Estimates, from a fitted model

ML-estimated band gap [eV]
Na0.8Rb0.2LiZnTe2 2.17
SrTaS2N (I4/mcm) 1.43
CdGeWO6 3.70
Cr0.75Mo0.25GeO4 2.47
BiI0.7H0.3 0.58
I2 Ni1 O9 Sb2 2.72
Mg2 O6 Ta1 Y1 4.91
In2 La8 O15 4.55
Li0.1Ni0.9O 3.82
Ag1 Cl6 Fe1 Rb2 1.84
Si0.8Ge0.2C 2.84
CsSnBr2.9Cl0.1 1.86
Al0.77Y0.23N 4.40
Cu1 Ge1 Mn1 Ni1 S4 1.70
Li3Bi1.7Sb0.3Br9 2.58
Cd1.2Be1.8As2 0.96